Estimates for ideal, clean interfaces

Task: estimate the ML-estimated r2SCAN+rVV10 result for I4/mmm VNi3(112) on Im-3m Nb(110).
Answer: work of separation per unit area 4.8 J m⁻²

Q: What does ML-estimated r2SCAN+rVV10 give for Fm-3m LaTe (100) covered by Fm-3m YH2 (111)?
A: The work of separation per unit area is 0.94 J m⁻².